ML-r²SCAN+rVV10 with HSE06 band edges gives P-3m1 MgCl2(0001) on I4/m Ga2Te5(101) a band offset VBM(MgCl2) − VBM(Ga2Te5) of -3.5 eV.

ML-r²SCAN+rVV10 with HSE06 band edges gives Fm-3m SrCl2(110) on Fd-3m Si(111), fit 3 a band offset VBM(SrCl2) − VBM(Si) of -3.8 eV.

ML-r²SCAN+rVV10 with HSE06 band edges predicts that a Pnma Ca2Ge(100)/R-3 ZnGeO3(0001) heterostructure has a band offset VBM(Ca2Ge) − VBM(ZnGeO3) of 4.4 eV.

ML-r²SCAN+rVV10 with HSE06 band edges gives a F-43m GaP(110)/Cmc21 Bi2GeO5(100) heterostructure a band offset VBM(GaP) − VBM(Bi2GeO5) of 2.3 eV.

ML-r²SCAN+rVV10 with HSE06 band edges gives Pnma CaSc2O4(100) on F-43m GaAs(110) a band offset VBM(CaSc2O4) − VBM(GaAs) of -2.0 eV.

ML-r²SCAN+rVV10 with HSE06 band edges gives an I4/mmm Rb2CaH4(001)/P42/mnm NiF2(101) heterostructure a band offset VBM(Rb2CaH4) − VBM(NiF2) of 1.6 eV.

ML-r²SCAN+rVV10 with HSE06 band edges gives a P-4m2 CdZnTe2(100) [zincblende (110)]/F-43m GaP(100) heterostructure, fit 2 a band offset VBM(CdZnTe2) − VBM(GaP) of 0.3 eV.

ML-r²SCAN+rVV10 with HSE06 band edges gives Pnma TcP3(100) on I-42d MgGeAs2(100) a band offset VBM(TcP3) − VBM(MgGeAs2) of -0.1 eV.

ML-r²SCAN+rVV10 with HSE06 band edges gives an I-42m NiSi3P4(102)/Pm-3m BaSnO3(100) heterostructure, fit 3 a band offset VBM(NiSi3P4) − VBM(BaSnO3) of 2.6 eV.

ML-r²SCAN+rVV10 with HSE06 band edges predicts that a Fm-3m Xe(110)/Fm-3m AgCl(110) heterostructure has a band offset VBM(Xe) − VBM(AgCl) of -1.8 eV.

ML-r²SCAN+rVV10 with HSE06 band edges gives a Fm-3m LiCl(100)/F-43m ZnSe(110) heterostructure a band offset VBM(LiCl) − VBM(ZnSe) of -2.3 eV.

ML-r²SCAN+rVV10 with HSE06 band edges predicts that a P-31m Li2ZrF6(10-10)/I-4 Cu2ZnGeTe4(001) heterostructure has a band offset VBM(Li2ZrF6) − VBM(Cu2ZnGeTe4) of -6.0 eV.

ML-r²SCAN+rVV10 with HSE06 band edges predicts that an I-42d ZnGeAs2(110)/R-3m NaInS2(10-14) heterostructure has a band offset VBM(ZnGeAs2) − VBM(NaInS2) of 2.0 eV.

ML-r²SCAN+rVV10 with HSE06 band edges predicts that a P63mc GaN(11-20)/R-3m GaGeTe(0001) heterostructure has a band offset VBM(GaN) − VBM(GaGeTe) of -1.5 eV.

ML-r²SCAN+rVV10 with HSE06 band edges predicts that I4/mmm Rb2HgO2(001) on C2/m Ga2O3(100) has a band offset VBM(Rb2HgO2) − VBM(Ga2O3) of 3.0 eV.

ML-r²SCAN+rVV10 with HSE06 band edges gives a Cmce BaB2Se6(001)/Pnma CaZrO3(100) heterostructure, fit 3 a band offset VBM(BaB2Se6) − VBM(CaZrO3) of 1.7 eV.

ML-r²SCAN+rVV10 with HSE06 band edges predicts that a Fddd Ag2SO4(011)/P-4m2 AlGaAs2(100) [zincblende (110)] heterostructure has a band offset VBM(Ag2SO4) − VBM(AlGaAs2) of -2.3 eV.

ML-r²SCAN+rVV10 with HSE06 band edges predicts that a R-3m MgB9N(0001)/P42/mnm MnF2(100) heterostructure has a band offset VBM(MgB9N) − VBM(MnF2) of 1.3 eV.

ML-r²SCAN+rVV10 with HSE06 band edges gives a Fm-3m LiCl(100)/P63/m LaBr3(10-10) heterostructure a band offset VBM(LiCl) − VBM(LaBr3) of -0.2 eV.

ML-r²SCAN+rVV10 with HSE06 band edges predicts that a P63mc CdBr2(0001) [4H polytype]/Pnma BaCu2S2(001) heterostructure has a band offset VBM(CdBr2) − VBM(BaCu2S2) of -3.1 eV.

ML-r²SCAN+rVV10 with HSE06 band edges gives a P-3m1 Pr2O3(0001)/Pm-3m CsCl(110) heterostructure (remark: 4f levels left out) a band offset VBM(Pr2O3) − VBM(CsCl) of 1.0 eV.

ML-r²SCAN+rVV10 with HSE06 band edges gives a F-43m GaAs(110)/P42/mnm NiF2(110) heterostructure a band offset VBM(GaAs) − VBM(NiF2) of 3.4 eV.

ML-r²SCAN+rVV10 with HSE06 band edges gives a Pm-3m Ca3SnO(100)/C2/c Bi2Ti4O11(100) heterostructure a band offset VBM(Ca3SnO) − VBM(Bi2Ti4O11) of 3.9 eV.

ML-r²SCAN+rVV10 with HSE06 band edges gives a Fd-3m Ag2MoO4(111)/P4mm BaTiO3(110) heterostructure, fit 2 a band offset VBM(Ag2MoO4) − VBM(BaTiO3) of 0.4 eV.

ML-r²SCAN+rVV10 with HSE06 band edges gives a P21/c BaO2H2(10-1)/Pnma Mg2SiO4(100) heterostructure a band offset VBM(BaO2H2) − VBM(Mg2SiO4) of 0.0 eV.

ML-r²SCAN+rVV10 with HSE06 band edges gives a Fm-3m KF(100)/F-43m TmNiSb(110) heterostructure (remark: 4f levels left out) a band offset VBM(KF) − VBM(TmNiSb) of -6.9 eV.

ML-r²SCAN+rVV10 with HSE06 band edges gives a Fm-3m ScN(100)/P4mm BaTiO3(100) heterostructure a band offset VBM(ScN) − VBM(BaTiO3) of 2.0 eV.

ML-r²SCAN+rVV10 with HSE06 band edges predicts that an I-4 ZnAl2Se4(100)/I-4 ZnAl2Se4(001) heterostructure, fit 2 has a band offset VBM(film) − VBM(substrate) of -0.7 eV.

ML-r²SCAN+rVV10 with HSE06 band edges predicts that Fd-3m Ge(100) on Pnma MoO3(100) has a band offset VBM(Ge) − VBM(MoO3) of 2.9 eV.

ML-r²SCAN+rVV10 with HSE06 band edges gives P-3m1 Mg3Sb2(10-11) on I41/a SrZnF4(001) a band offset VBM(Mg3Sb2) − VBM(SrZnF4) of 6.4 eV.

ML-r²SCAN+rVV10 with HSE06 band edges gives a Pm-3m KMgF3(100)/Fd-3m Ge(111) heterostructure a band offset VBM(KMgF3) − VBM(Ge) of -5.2 eV.

ML-r²SCAN+rVV10 with HSE06 band edges gives a P63mc PbI2(0001)/I4/mmm Sm2O2Te(103) heterostructure, fit 2 (remark: 4f levels left out) a band offset VBM(PbI2) − VBM(Sm2O2Te) of -2.2 eV.